# Values estimated by a neural network for known or invented materials

VCr₁₄Fe (space group Cmmm) was studied in ML-DFT-r2SCAN, where its θ_D equals 572 K. Within ML-DFT-r2SCAN, KHf₂Cu₅SeS₆ (space group C2/c) is found to have a θ_D of 256 K. Within ML-DFT-r2SCAN, LaAgSn (space group P6₃mc) is found to have a θ_D of 248 K. TiMn₂GeC (space group Cmcm) was studied in ML-DFT-r2SCAN, where its θ_D equals 469 K. Y₂MgAl₅Co₄Au₄ (space group P3m1) was studied in ML-DFT-r2SCAN, where its θ_D equals 318 K. Within ML-DFT-r2SCAN, Zr₈CrCo₁₅ (space group R-3m) is found to have a θ_D of 378 K. Within ML-DFT-r2SCAN, Y14HfMg16Al (space group Fm-3m) is found to have a θ_D of 304 K. Within ML-DFT-r2SCAN, NaSnO(PO₄) (space group P2₁/c) is found to have a θ_D of 496 K. Ca₂LaTh₃Cu₃Mo₉ (space group C2) was studied in ML-DFT-r2SCAN, where its θ_D equals 254 K. Zr₃TaC₂N₂ (space group R-3m) was studied in ML-DFT-r2SCAN, where its θ_D equals 658 K. Within ML-r2SCAN+U, GaCdF₄ (space group C2/c) is found to have a θ_D of 317 K. Within ML-DFT-r2SCAN, La₂Y₂Rh₃ (space group I2₁3) is found to have a θ_D of 195 K. HfTiPd₄Al₂ (space group P-6m2) was studied in ML-DFT-r2SCAN, where its θ_D equals 320 K. Within ML-DFT-r2SCAN, Pt₂NiSn (space group P4/mmm) is found to have a θ_D of 309 K. Sc₆AgIn₂ (space group P-62m) was studied in ML-DFT-r2SCAN, where its θ_D equals 321 K. Within ML-DFT-r2SCAN, YCuZn5 (space group P4/mmm) is found to have a θ_D of 309 K. LaAgInGa₂ (space group Imm2) was studied in ML-DFT-r2SCAN, where its θ_D equals 269 K. Sr2In2O5 (space group Pnma) was studied in ML-r2SCAN+U, where its θ_D equals 372 K. Cr6Ir16Si7 (space group Fm-3m) was studied in ML-DFT-r2SCAN, where its θ_D equals 381 K. Within ML-DFT-r2SCAN, Ca₃Al₂TiO₈ (space group P2₁) is found to have a θ_D of 710 K. Within ML-DFT-r2SCAN, RuIr₅S (space group P4/mmm) is found to have a θ_D of 399 K. Within ML-r2SCAN+U+rVV10, CaMn₃Cl₈ (space group R-3m) is found to have a θ_D of 233 K. OPd5Zn2 (space group I4/mmm) was studied in ML-DFT-r2SCAN, where its θ_D equals 289 K. Within ML-r2SCAN+rVV10, Y₃TiSb₄ (space group Cmmm) is found to have a θ_D of 290 K. Within ML-DFT-r2SCAN, TaNi2Ge2 (space group P4/mbm) is found to have a θ_D of 347 K. Within ML-DFT-r2SCAN, Pd₂ZrTe₃ (space group P2₁/m) is found to have a θ_D of 148 K. Within ML-DFT-r2SCAN, K₂RbP₆Pt₆ (space group R3m) is found to have a θ_D of 217 K. Within ML-DFT-r2SCAN, Na₄HoIr₃O₁₂ (space group C2/m) is found to have a θ_D of 393 K. Within ML-r2SCAN+rVV10, Ge₃Se₄ (space group I222) is found to have a θ_D of 161 K. Sc₁₁W₁₂SbO₄₈ (space group P2/m) was studied in ML-r2SCAN+U, where its θ_D equals 546 K. Within ML-DFT-r2SCAN, Nb₅Re₃Si₄Ge (space group P2₁/c) is found to have a θ_D of 451 K. KLuZnF₆ (space group P2₁/m) was studied in ML-DFT-r2SCAN, where its θ_D equals 328 K.